Properties predicted by machine learning

According to ML-r²SCAN+rVV10, InO18Sn19Te5 in Amm2 has a plasma energy of 1.7 eV.
At the ML-r²SCAN level, Ge6La4Pd7 in Im-3m shows a plasma energy of 2.9 eV.
At the ML-r²SCAN level, As2CoMg2Rh in Ibam shows a plasma energy of 2.1 eV.
At the ML-r²SCAN level, InPd2Ga3 in Cmmm shows a plasma energy of 6.4 eV.
At the ML-r²SCAN level, CaLaAuSn in F-43m shows a plasma energy of 1.7 eV.
According to ML-r²SCAN, La2PPt6 in C2/m has a plasma energy of 3.5 eV.
According to ML-r²SCAN, Au5Sc6Sn in Immm has a plasma energy of 3.8 eV.
According to ML-r²SCAN, Ca3Ni2P4 in C2/m has a plasma energy of 2.9 eV.
At the ML-r²SCAN level, Ag3La5 in I4/mcm shows a plasma energy of 2.2 eV.
At the ML-r²SCAN level, Mg2Sc12Al6In6Ag9 in P-3m1 shows a plasma energy of 2.2 eV.
According to ML-r²SCAN, CaMgIr in Pnma has a plasma energy of 3.4 eV.
At the ML-r²SCAN level, CoHfInRh in F-43m shows a plasma energy of 3.5 eV.
At the ML-r²SCAN level, CoLa4Sn in F-43m shows a plasma energy of 1.6 eV.
At the ML-r²SCAN level, CoCu2Pd8 in C2/m shows a plasma energy of 4.2 eV.
According to ML-r²SCAN, Y4AlGe3 in Pmm2 has a plasma energy of 3.3 eV.
According to ML-r²SCAN, Sc2ZrRh3 in P-3m1 has a plasma energy of 4.9 eV.